## NiSbO4 (space group C2/m, no. 12)
ML-PBEsol+U results
static dielectric constant κ: 13.1

## CdGeSe (space group Pmn21, no. 31)
ML-r2SCAN and r2SCAN+rVV10 results
static dielectric constant κ: 14.1

## La2Sm5In3O15 (space group Cmc21)
ML-r2SCANh results
static dielectric constant κ: 17.7

## UBi2O6 (space group C2/m, no. 12)
ML-r2SCAN and r2SCAN+rVV10 results
static dielectric constant κ: 32.2